{"formula": "amorphous Sn20.1Bi15.8O64", "xc": "ML-r2SCAN+rVV10", "remark": "a learned potential made the glass", "E_form [eV atom⁻¹]": -1.6}